Predictions of a model fitted to DFT for known or invented materials (not simulated directly).

ML-HSE06 hybrid DFT run on Gd3AsO7 [C222_1] finished: high-frequency dielectric constant ε∞ = 3.96
ML-DD-r²SCANH with spin-orbit coupling run on Mg2Ag3Cl7 [Cmc2_1] finished: predicted Eg = 5.39 eV